Surrogate-model predictions

## P4/mmm MnGa(001) on P42/mnm MoO2(001)
surrogate r2SCAN+rVV10 results
W_sep: 2.74 J/m²

## cubic RuAl(110)/cubic Nb₃Sn(110)
surrogate r2SCAN+rVV10 results
W_sep: 4.69 J/m²

## W(111) (Im3̄m)/cubic Fe(110)
surrogate r2SCAN+rVV10 results
W_sep: 4.76 J/m²

## cubic Mo₃Si(110)/cubic ErNiSb(110)
surrogate r2SCAN+rVV10 results
remark: this method failed a lab check: work of separation
W_sep: 3.08 J/m²

## hexagonal Pd₂Ge(112̄1)/tetragonal Pd₄S(110)
surrogate r2SCAN+rVV10 results
W_sep: 3.09 J/m²

## monoclinic Ir₄Si₅(001)/hexagonal Ba₄Ta₂O₉(0001)
surrogate r2SCAN+rVV10 results
remark: this method failed a lab check: work of separation
W_sep: 1.07 J/m²

## tetragonal NbP(001)/tetragonal ZnGa₂Te₄(001)
surrogate r2SCAN+rVV10 results
remark: this method failed a lab check: work of separation
W_sep: 2.53 J/m²

## cubic CsPbCl₃(110)/orthorhombic LaScO₃(001)
surrogate r2SCAN+rVV10 results
W_sep: 0.93 J/m²

## P63/mmc Ti(0001) on Pm-3m TiRu(100)
surrogate r2SCAN+rVV10 results
W_sep: 5.9 J/m²

## hexagonal TaSi₂(0001)/tetragonal NbAs(001)
surrogate r2SCAN+rVV10 results
W_sep: 4.96 J/m²

## hexagonal NbB₂(0001)/cubic VRh₃(111)
surrogate r2SCAN+rVV10 results
W_sep: 5.55 J/m²

## I4/m Nb5Te4(110) on R-3m Y2C(0001)
surrogate r2SCAN+rVV10 results
W_sep: 1.71 J/m²

## tetragonal TiAlN₂(001) [rock salt (100)]/tetragonal Na₂HgO₂(001)
surrogate r2SCAN+rVV10 results
remark: this method failed a lab check: work of separation
W_sep: 0.94 J/m²

## orthorhombic TaB(001)/orthorhombic LaAsTe(101)
surrogate r2SCAN+rVV10 results
remark: this method failed a lab check: work of separation
W_sep: 1.55 J/m²

## monoclinic CuAl(101̄)/tetragonal NbP(101)
surrogate r2SCAN+rVV10 results
W_sep: 2.69 J/m²

## tetragonal Ti₂N(110)/trigonal Ta₂C(101̄0)
surrogate r2SCAN+rVV10 results
W_sep: 5.16 J/m²